None of the values below was calculated or measured; each is a machine-learned estimate of what the named method would yield. Some random noise has been added.

The predicted work of separation for the Ce (111)-on-PtCoO2 (11-20) interface carrying 1.22 ML of C (remark: this method has passed no lab check, and failed one on pairs that react), using ML-predicted r2SCAN+rVV10, is 2.1 J/m2.
The binding energy E_b (isolated defects minus complex) for neutral defects for interstitial B next to interstitial Pt in CuAu-I ordered InGaAs2 (P-4m2, an ordered alloy), according to ML-predicted HSE, is 1.6 eV.
With exchange and correlation described by ML-predicted HSE, the binding energy (positive if they attract) (between neutral defects) for a substitutional Na dopant neighboring interstitial Cl in silicon (Si) is about 2.3 eV.
For the Ag (001)/rock salt-type TaN (110) interface with a sheet density of 7.3e14 N atoms per cm² (remark: not checked against measurements), the relaxed interfacial work of separation expected from ML-predicted r²SCAN is about 0.84 J/m2.
Next is an Y_{Zr}-Al_{i} pair in zircon (ZrSiO4), where ML-predicted HSE puts the pairing energy (> 0 is attractive) for neutral defects at 6.6 eV.
The ML-predicted HSE result for the binding energy for neutral defects (energy cost of separating the pair) of a Sc-on-N substitution complexed with a vanadium-on-N substitution in sinoite (disilicon dinitride oxide) is 0.6 eV.
The ML-predicted HSE data give the pairing energy (energy cost of separating the pair) for neutral pair from neutral constituents for Cd on Al's site next to Mg on Al's site in wurtzite AlN (P63mc) as 0.93 eV.
We report the ML-predicted r²SCAN segregation energy per dopant atom for Mg occupying one Si site at the Si (001) face beneath a layer of Hf (remark: an idealized interface) as -3.1 eV.
The ML-predicted HSE number for the binding energy (positive if they attract) (between neutral defects) of the Co-H pair (Co$_{\mathrm{i}}$–H$_{\mathrm{i}}$) in alpha-Al$_2$O$_3$ is 1.06 eV.
Going by ML-predicted r²SCAN, the segregation energy for the Sb_Si substitutional defect at the Si (001) face beneath a layer of NbB (relaxed from COD 1511254) (remark: an idealized interface) should be -0.4 eV.
The ML-predicted HSE number for the association energy (neutral pair from neutral constituents, energy cost of separating the pair) of a substitutional Bi atom complexed with a substitutional Ni atom in diamond-cubic Ge is 1.5 eV.
With the ML-predicted r²SCAN functional, the segregation energy (energy change on moving the dopant from inside the semiconductor to its most stable interface site) for an extra Cl atom between lattice sites at the interface that Si (111) forms with Y2In (remark: an idealized interface) works out to -4.8 eV.
Result for a substitutional B atom at an interface site in the Cu (fcc)/SiGe (110) stack (remark: an idealized interface), ML-predicted r²SCAN level, segregation energy: -0.6 eV.
